LaOCl(001)/Cs2ZrCl6(110) stack; ML-r²SCAN+rVV10 with HSE06 band edges; valence offset (film less substrate) 0.5 eV
hexagonal CoFeY2O4(10-10) surface (#194), from the bulk band edges; ML-r2SCAN; ionization potential 3.9 eV
Zr3Ir on AlN(10-10); ML-r2SCAN; interface energy 1.2 J/m²
La3Rh2 (R-3); ML-r2SCAN; resistivity at 300 K 238 μΩ cm
tetragonal WBaO4 (#88), Fe-for-W substitution (Fe_W); ML-DD-RSH-CAM (remark: further charges may be stable); transition level above valence band (+1/0) 2.1 eV
orthorhombic Te4Mo3SeO12 (#62); ML-r2SCAN; electronic permittivity 6.3
junction between β-Al0.5Ga1.5O3 and β-Al0.5In0.5GaO3, strained to β-Al0.25Ga1.75O3 (001); an ML model of a dielectric-dependent hybrid+SOC (remark: this method failed a lab check); hole barrier from the first layer into the second -0.2 eV
amorphous Sb21Si12S67; an ML model of a learned potential; density 3.0 g/cm³
LuPd(110)/SrTiO3(110); ML-r²SCAN+rVV10 with HSE06 band edges (remark: this method failed a lab check); electron barrier 0.1 eV
junction between AlSb and In0.3125Ga0.6875As0.25Sb0.75, strained to InP (001); ML-HSE06+SOC (remark: this method failed a lab check); electron barrier from the first layer into the second -0.3 eV
rhombohedral Ni2CuGd4Tb2O12 (#160); ML-r²SCAN+U; hole mass 1.7 m_e
tetragonal Bi8SmClO13(103) surface (#123), from the bulk band edges; ML-HSE06 (remark: 4f levels left out); ionization potential 5.6 eV
AuLu3Bi2 (P63/mmc), (10-10) surface; ML-r2SCAN; work function 3.8 eV
Pb(111)/α-silicon nitride-structured Si3N4(10−10) stack; ML-r²SCAN+rVV10 with HSE06 band edges; electron barrier 4.1 eV
hexagonal Cr2Ag3K(10-10) surface (#191); ML-r2SCAN; surface energy 0.7 J/m²
tetragonal Sr2As (#139), As/Sr site exchange, charge: 0; ML-r²SCAN+rVV10; energy to exchange two nearby atoms 4.1 eV
orthorhombic Al3Sr3N4SCl (#36); ML-HSE06; predicted band gap 3.5 eV
Cs3RbVGeCl9 (P-1); ML-r²SCAN+U and HSE06; electronic permittivity 3.0
Mg4ThN4 (P2/c), (010) surface; ML-r2SCAN; ionization potential 3.4 eV
hexagonal Sc2Cs(20-21) surface (#194); ML-r²SCAN+rVV10; surface energy 0.3 J/m²
monoclinic Fe2SSe3 (#14); ML-r2SCAN; shear modulus 115 GPa
Al16SiAs15 (I-43m); ML-r²SCAN, quasi-harmonic to first order; mean linear thermal expansion at 300 K by r2SCAN 5 10⁻⁶/K
trigonal V2IrO6 (#150); ML-r2SCAN; formation energy -2.0 eV per atom
rhombohedral Au4SnGa2Zn2Ba24 (#160), Sn/Ba site exchange, charge: 0; ML-r2SCAN; energy to exchange two nearby atoms 1.3 eV